Crystal	Symmetry	System	Method	Remark	Result
TcCdF6(10-11)	R-3, #148	-	ML-r2SCAN+rVV10	-	IP 7.27 eV
Sm4Ge3S12	R3c, #161	-	ML-r2SCANh	4f levels left out	estimated energy band gap 3.05 eV
In0.125Ga0.875As0.125Sb0.875–GaAs0.4375Sb0.5625 heterointerface, strained to Si (001)	-	-	ML-HSE06 + spin-orbit coupling	this method failed a lab check	valence-band edge of In0.125Ga0.875As0.125Sb0.875 above that of GaAs0.4375Sb0.5625 0.38 eV
CdBa2PN	P21/m, #11	at 300 K	ML-r2SCAN+rVV10	-	isotopically pure lattice thermal conductivity 2.26 W/(m·K)
1L PtS2/HfTe2 interface	-	-	ML-r2SCAN+rVV10	-	ideal work of separation (unrelaxed) 0.24 J/m^2
C18H9N5	P-1	(001) surface, from the bulk band edges	ML-DFT-HSE06	-	IP 5.60 eV
Sr4ZnBeSi4O14	P-4	-	ML-DFT-r2SCAN	without LO-TO splitting	top zone-centre optical mode 1038 cm⁻¹
F-43m InAs(110) on I41/amd Mg2NF(001)	-	-	ML-r2SCAN+rVV10	this method failed a lab check	interface separation energy 0.58 J/m^2
NaTa0.25Nb0.75O3/CaTi0.75Ge0.25O3 on SrTiO3(001)	-	-	an ML model of a dielectric-dependent hybrid + spin-orbit coupling	this method failed a lab check	valence-band edge of NaTa0.25Nb0.75O3 above that of CaTi0.75Ge0.25O3 -0.08 eV
K2ZnN4O8Br2	P21/c, #14	-	ML-DFT-HSE06	-	estimated energy band gap 3.57 eV
amorphous Si55N32C6H7 at 2.353 g/cm³	-	-	ML-r2SCAN+rVV10	a learned potential made the glass	E_form -0.43 eV per atom
In3Sb	Pmmm, #47	-	ML-r2SCAN+rVV10	-	plasma energy 8.17 eV